Values estimated by a neural network for materials that may not exist (not calculations)

* (111) monoclinic TlYO$_{3}$ surface (P2/m): ML-r²SCAN IP 6.2 eV
* (013) orthorhombic NaTeCl surface (Pnnm): ML-r2SCAN+rVV10 IP 5.3 eV
* monoclinic AsO(PO$_{4}$) (C2/m), (010) surface: ML-r²SCAN IP 9.3 eV
* CsZnPuTe₃ (010) (Cmcm, No. 63): ML-r2SCAN+rVV10 IP 2.5 eV
* MgCdNb4O12 (Cmmm), (150) surface: ML-r²SCAN IP 7.4 eV
* (130) orthorhombic CsLa$_{2}$CuSe$_{4}$ surface (Cmcm): ML-r2SCAN+rVV10 IP 4.2 eV
* (114) orthorhombic Li$_{2}$SrO$_{2}$ surface (Immm): ML-r²SCAN IP 3.6 eV
* (001) monoclinic Ti$_{9}$GeO$_{20}$ surface (C2/m): ML-r²SCAN IP 7.5 eV